Hf7TaFeO18 (Fm-3m)
functional: ML-GW (G0W0 from r2SCAN)
estimated energy gap: 3.31 eV

amorphous SiAlTiO$_x$N$_y$ (Si:Al:Ti = 78:13:9, O:N = 90:10)
functional: an ML model of a learned potential
specific mass: 2.40 g/cm^3

AgNbO3 (R-3)
functional: ML-optB86b-vdW
estimated energy gap: 2.21 eV

W$_2$C(111)/Ag(111) interface
functional: ML-r2SCAN+rVV10
remark: this method failed a lab check
reversible work per unit area to separate the interface into two free surfaces: 2.42 J/m²